Machine-learning estimates, not calculations

AuSn(10-10) [P63/mmc] on NiTe2(0001) [P-3m1] / surrogate r2SCAN+rVV10 / work of separation 0.71 J/m^2
Pa-3 MgSe2(100) on R-3m CuRhO2(10-14) / surrogate r2SCAN+rVV10 / work of separation 1.39 J/m^2
ZrTe(10-10) [P-6m2] on GeSe(001) [Pnma] / surrogate r2SCAN+rVV10 (remark: this method failed a lab check: work of separation) / work of separation 0.39 J/m^2
Pt(111) on tungsten carbide-structured TaN(10−10) / surrogate r2SCAN+rVV10 (remark: this method has passed no lab check, and failed one on pairs that react) / work of separation 2.3 J/m^2
Ag(111) [Fm-3m] on TbMg(110) [Pm-3m] / surrogate r2SCAN+rVV10 / work of separation 2.07 J/m^2
Sc2C(0001) [P-3m1] on PtCoO2(0001) [R-3m] / surrogate r2SCAN+rVV10 / work of separation 6.5 J/m^2
W(110) [Pm-3n] on TiSi2(010) [Cmcm] / surrogate r2SCAN+rVV10 / work of separation 4.75 J/m^2
Pd(111) on polar orthorhombic hafnia-structured HfO2(100) / surrogate r2SCAN+rVV10 (remark: this method failed a lab check: a work of adhesion's change between two substrates) / work of separation 1.32 J/m^2